Values estimated by a neural network (not calculations).

CdS0.5625Te0.4375/Al0.5Ga0.5As0.375Sb0.625 on InAs(001) by ML-HSE06 with spin–orbit coupling (remark: this method failed a lab check) => VBO (first layer − the second layer) -0.84 eV
Al0.8125Ga0.1875As/AlAs0.5625P0.4375 on Al0.4375Ga0.5625As(001) by ML-HSE06 with spin–orbit coupling (remark: this method failed a lab check) => VBO (first layer − the second layer) 0.25 eV
AlSb/Hg0.1875Zn0.8125Se0.25Te0.75 (substrate: InP(001)) by ML-HSE06 with spin–orbit coupling (remark: this method failed a lab check) => VBO (first layer − the second layer) 0.44 eV
In0.375Al0.625As0.8125P0.1875/ZnSe (substrate: GaAs(001)) by ML-HSE06 with spin–orbit coupling (remark: this method failed a lab check) => VBO (first layer − the second layer) 0.69 eV
InAlAs (87.5% In)/AlAs (substrate: InAs0.875P0.125(001)) by ML-HSE06 with spin–orbit coupling (remark: this method failed a lab check) => VBO (first layer − the second layer) 0.15 eV
ZnCdSe (50% Zn)/Hg0.625Cd0.375S0.75Se0.25 (substrate: InP(001)) by ML-HSE06 with spin–orbit coupling (remark: this method failed a lab check) => VBO (first layer − the second layer) -0.06 eV
HgCdSe (31.25% Hg)/CdSeTe (50% Te) (substrate: ZnTe(001)) by ML-HSE06 with spin–orbit coupling (remark: this method failed a lab check) => VBO (first layer − the second layer) -0.37 eV
AlGaN (18.75% Al)/ZnO (substrate: ZnO(0001)) by ML-HSE06 with spin–orbit coupling (remark: this method failed a lab check) => VBO (first layer − the second layer) -0.12 eV
In0.5Ga0.5As0.1875P0.8125/In0.5625Al0.25Ga0.1875P (substrate: GaAs(001)) by ML-HSE06 with spin–orbit coupling (remark: this method failed a lab check) => VBO (first layer − the second layer) 0.26 eV
In0.1875Al0.125Ga0.6875As/Si (substrate: GaAs(001)) by ML-HSE06 with spin–orbit coupling (remark: this method failed a lab check) => VBO (first layer − the second layer) 0.11 eV
In0.5Al0.1875Ga0.3125As/InP (substrate: GaAs(110)) by ML-HSE06 with spin–orbit coupling (remark: this method failed a lab check) => VBO (first layer − the second layer) 0.34 eV
HgZnTe (56.25% Hg)/In0.4375Al0.1875Ga0.375As0.4375Sb0.5625 (substrate: In0.5Ga0.5Sb(001)) by ML-HSE06 with spin–orbit coupling (remark: this method failed a lab check) => VBO (first layer − the second layer) -0.20 eV
GaAsP (87.5% P)/Zn0.75Cd0.25S0.4375Se0.5625 (substrate: Ge(110)) by ML-HSE06 with spin–orbit coupling (remark: this method failed a lab check) => VBO (first layer − the second layer) 0.83 eV
GeSn (6.25% Sn)/SiGe (93.75% Ge) (substrate: Si(110)) by ML-HSE06 with spin–orbit coupling (remark: this method failed a lab check) => VBO (first layer − the second layer) 0.22 eV
SiGe (90.625% Ge)/Zr (substrate: GaP(001)) by ML-HSE06 with spin–orbit coupling (remark: this method failed a lab check) => VBO (first layer − the second layer) 1.02 eV
SiGe (53.125% Ge)/SiGe (28.125% Ge) (substrate: In0.4375Ga0.5625As(001)) by ML-HSE06 with spin–orbit coupling (remark: this method failed a lab check) => VBO (first layer − the second layer) 0.12 eV
CdS0.6875Se0.0625Te0.25/MgSe0.625Te0.375 on GaSb(110) by ML-HSE06 with spin–orbit coupling (remark: this method failed a lab check) => VBO (first layer − the second layer) 0.26 eV
In0.125Al0.3125Ga0.5625Sb/AlAs0.125Sb0.875 on InAs(001) by ML-HSE06 with spin–orbit coupling (remark: this method failed a lab check) => VBO (first layer − the second layer) 0.45 eV
In0.8125Al0.0625Ga0.125As/Al0.5625Ga0.4375As0.3125Sb0.6875 on GaSb(110) by ML-HSE06 with spin–orbit coupling (remark: this method failed a lab check) => VBO (first layer − the second layer) -0.28 eV
AlGaP (81.25% Al)/In0.0625Al0.8125Ga0.125As0.4375P0.5625 (substrate: GaAs(001)) by ML-HSE06 with spin–orbit coupling (remark: this method failed a lab check) => VBO (first layer − the second layer) -0.14 eV
In0.5Al0.1875Ga0.3125As/Si0.96875Ge0.03125 on Si(001) by ML-HSE06 with spin–orbit coupling (remark: this method failed a lab check) => VBO (first layer − the second layer) 0.54 eV
Zn0.3125Cd0.6875S0.25Se0.5625Te0.1875/In0.75Ga0.25As0.3125P0.6875 on InP(110) by ML-HSE06 with spin–orbit coupling (remark: this method failed a lab check) => VBO (first layer − the second layer) -0.34 eV
AlGaSb (68.75% Al)/In0.5Al0.25Ga0.25As (substrate: GaSb(001)) by ML-HSE06 with spin–orbit coupling (remark: this method failed a lab check) => VBO (first layer − the second layer) 0.28 eV
Zn0.6875Cd0.3125Se/Hg0.6875Zn0.3125S0.75Se0.25 on Zn0.375Cd0.625Se(001) by ML-HSE06 with spin–orbit coupling (remark: this method failed a lab check) => VBO (first layer − the second layer) -0.04 eV
AlSb/In0.125Al0.125Ga0.75Sb (substrate: GaSb(001)) by ML-HSE06 with spin–orbit coupling (remark: this method failed a lab check) => VBO (first layer − the second layer) -0.43 eV
AlGaSb (68.75% Al)/AlAsSb (75% Sb) (substrate: InAs(001)) by ML-HSE06 with spin–orbit coupling (remark: this method failed a lab check) => VBO (first layer − the second layer) 0.28 eV
InGaAs (56.25% In)/AlGaAs (75% Al) (substrate: GaAs(001)) by ML-HSE06 with spin–orbit coupling (remark: this method failed a lab check) => VBO (first layer − the second layer) 0.62 eV
AlAs/In0.0625Al0.25Ga0.6875As (substrate: Si0.75Ge0.25(001)) by ML-HSE06 with spin–orbit coupling (remark: this method failed a lab check) => VBO (first layer − the second layer) -0.47 eV
InAsP (87.5% P)/InGaAs (37.5% In) (substrate: GaSb(001)) by ML-HSE06 with spin–orbit coupling (remark: this method failed a lab check) => VBO (first layer − the second layer) -0.41 eV
Ge/SiGe (53.125% Ge) (substrate: Al0.625Ga0.375As(001)) by ML-HSE06 with spin–orbit coupling (remark: this method failed a lab check) => VBO (first layer − the second layer) 0.33 eV
CdMgS (62.5% Cd)/SiGe (25% Ge) (substrate: Si(001)) by ML-HSE06 with spin–orbit coupling (remark: this method failed a lab check) => VBO (first layer − the second layer) -1.59 eV
GaAs/MgSe (substrate: GaAs0.34P0.66(110)) by ML-HSE06 with spin–orbit coupling (remark: this method failed a lab check) => VBO (first layer − the second layer) 1.80 eV